Neural-network predictions for possibly hypothetical materials

1. Sr4SnP [P4/mmm]: ML-r2SCAN interband ε2 (2 eV) 5.85
2. Ba2RuZn3Ge4 [P-4m2]: ML-r2SCAN interband ε2 (2 eV) 15.1
3. YMoRh4Ga2 [P4/mmm]: ML-r2SCAN interband ε2 (2 eV) 24.5
4. Mg3IrZn [P21/m]: ML-r2SCAN interband ε2 (2 eV) 17.2
5. AuCu2Zn5 [R-3m]: ML-r2SCAN interband ε2 (2 eV) 14.6
6. YRh2P2 [Cmc21]: ML-r2SCAN interband ε2 (2 eV) 17.3
7. Sr3Pd4Si4 [Immm]: ML-r2SCAN interband ε2 (2 eV) 9.4
8. In2Mn9Ag [P4/mmm]: ML-r2SCAN interband ε2 (2 eV) 14.1
9. Ca2Ir4SnSb3 [P-4m2]: ML-r2SCAN interband ε2 (2 eV) 12.8
10. Ba2GeAsP [P21/m]: ML-r2SCAN+rVV10 interband ε2 (2 eV) 5.99
11. NaTiBi [I4/mmm]: ML-r2SCAN+rVV10 interband ε2 (2 eV) 8.1
12. Sr3Ca2Cr [Cmmm]: ML-r2SCAN interband ε2 (2 eV) 6.19